Properties predicted by machine learning for known or invented materials (not calculations):

Bi12TiO20 [I23], Hf(i) | an ML model of the study of a defect (r2SCAN, against HSE06's band edges, with one trapped carrier's self-interaction removed) (remark: further charges may be stable) | mid-gap defect formation energy in the most favourable chemical-potential limit: 2.08 eV
non-crystalline indium tungsten zinc oxide (W/(In+W+Zn) = 0.23, Zn/(In+W+Zn) = 0.09) | ML-r2SCAN+rVV10 (remark: a learned potential made the glass) | elastic modulus (E): 87 GPa
amorphous Zr63O37 oxide | ML-r2SCAN+rVV10 (remark: a learned potential made the glass) | formation energy relative to the pure elements: -3.53 eV per atom
Bi11F10N2O2S2 [P-1] | ML-r2SCAN+rVV10 | heat of formation: -1.47 eV per atom
amorphous Zn59Se17W13In11 oxide | ML-r2SCAN+rVV10 (remark: a learned potential made the glass) | formation energy relative to the pure elements: -1.73 eV per atom
Y4OsTeS2 [P2/m] | ML-r2SCAN+rVV10 | bulk modulus B0: 81 GPa
junction between Hg0.0625Zn0.9375Se0.5Te0.5 and InP grown on GaAs(001) | ML-HSE06+SOC (remark: this method failed a lab check) | electron barrier from Hg0.0625Zn0.9375Se0.5Te0.5 into InP: -0.53 eV
Bi (01-12) deposited on BaZnO2 (0001) | ML-r2SCAN+rVV10 with HSE06 band edges (remark: this method failed a lab check) | Schottky barrier Φn: 1.53 eV
Ti8Be4Re12Os3C13 [P-3m1] | ML-r2SCAN meta-GGA | ωp: 2.92 eV
Ca2Si5Pb2S8O38 [P21/c] | ML-r2SCAN meta-GGA | bulk modulus B0: 58 GPa
amorphous As59Ga5Al10Te26 | an ML model of a learned potential | volumetric mass density: 4.86 g/cm³
film of Mo (110) on BeO (11−20) (wurtzite type) | ML-r2SCAN+rVV10 with HSE06 band edges | Schottky barrier Φn: 4.96 eV